Output of a DFT surrogate for materials that may not exist (not first-principles results):

PbZr$_{0.25}$Ti$_{0.75}$O$_{3}$/strontium stannate interface on LaInO$_{3}$(001) by an ML model of a dielectric-dependent hybrid with spin–orbit coupling (remark: this method failed a lab check) => CBO (SrSnO$_{3}$ − PbZr$_{0.25}$Ti$_{0.75}$O$_{3}$) 0.05 eV
Ba$_{3}$Cu$_{4}$SbAu$_{4}$ [P4/nmm] by ML-r2SCAN => resistivity ρ at 300 K 40.8 μΩ cm
amorphous Ga–Ge–Si–S (5 at.% Ga, 31 at.% Ge, 47 at.% Si and 17 at.% S) by an ML model of a learned potential => density 3.78 g/cm3
Ba2AuNbO6(12-1) [P21/m] by ML-r2SCAN => specific surface energy 0.82 J m-2
TaGaNi$_{9}$Ge [P$\bar{4}$m2] by ML-r2SCAN => predicted bandgap energy 0.00 eV
amorphous tellurium germanium oxide (Ge/(Te+Ge) = 0.48) by ML-r²SCAN+rVV10 (remark: a learned potential made the glass) => modulus of elasticity 50.2 GPa
amorphous SiBN (atomic ratio Si:B:N = 80:12:8, ρ = 2.736 g/cm³) by ML-r²SCAN+rVV10 (remark: a learned potential made the glass) => modulus of elasticity 154 GPa
CdF2·H2O [P21] by ML-r²SCAN+rVV10 => electron band mass 0.46 m_e